ML estimates for possibly hypothetical materials

[ML-HSE06] Th₂N₃H [P3m1, No. 156]: predicted electronic band gap = 2.46 eV